bilayer MoCu2Se4 | ML-r²SCAN+rVV10 (remark: this method failed a lab check) | work of separation 0.316 J/m²
Ni<sub>3</sub>IrS<sub>8</sub> bilayer | ML-r²SCAN+rVV10 (remark: this method failed a lab check) | work of separation 0.542 J/m²
PbF<sub>4</sub> bilayer | ML-r²SCAN+rVV10 (remark: this method failed a lab check) | work of separation 0.437 J/m²
VSiTe<sub>3</sub> bilayer | ML-r²SCAN+rVV10 (remark: this method failed a lab check) | work of separation 0.290 J/m²
TcO<sub>3</sub>F bilayer | ML-r²SCAN+rVV10 (remark: this method failed a lab check) | work of separation 0.277 J/m²
NiS<sub>2</sub> bilayer | ML-r²SCAN+rVV10 (remark: this method failed a lab check) | work of separation 0.448 J/m²
bilayer NiBr2 | ML-r²SCAN+rVV10 (remark: this method failed a lab check) | work of separation 0.220 J/m²
PbSb<sub>2</sub>S<sub>4</sub> bilayer | ML-r²SCAN+rVV10 (remark: this method failed a lab check) | work of separation 0.290 J/m²
NbSeS bilayer | ML-r²SCAN+rVV10 (remark: this method failed a lab check) | work of separation 0.370 J/m²
TaFeTe<sub>2</sub> bilayer | ML-r²SCAN+rVV10 (remark: this method failed a lab check) | work of separation 0.361 J/m²
bilayer WAg2S4 | ML-r²SCAN+rVV10 (remark: this method failed a lab check) | work of separation 0.235 J/m²
bilayer NiAsO4 | ML-r²SCAN+rVV10 (remark: this method failed a lab check) | work of separation 0.412 J/m²
InSiS<sub>3</sub> bilayer | ML-r²SCAN+rVV10 (remark: this method failed a lab check) | work of separation 0.242 J/m²
Sb<sub>2</sub>VS<sub>2</sub> bilayer | ML-r²SCAN+rVV10 (remark: this method failed a lab check) | work of separation 0.405 J/m²
Mn<sub>2</sub>SbTe<sub>2</sub> bilayer | ML-r²SCAN+rVV10 (remark: this method failed a lab check) | work of separation 0.441 J/m²
HgCuP<sub>2</sub>S<sub>6</sub> bilayer | ML-r²SCAN+rVV10 (remark: this method failed a lab check) | work of separation 0.264 J/m²